Rough figures, taken from calculations and perturbed at random

## beta-Si3N4 (P63/m), Hf on Si's site next to a vacancy of N
approximate DFT-HSE06 results
(3+/+) level relative to the valence band maximum: 0.19 eV

## sapphire (Al2O3), Y_Al–N_O complex
approximate DFT-HSE06 results
remark: the host may rearrange around N_O–Y_Al(+3)
(3+/+) level relative to the valence band maximum: 0.95 eV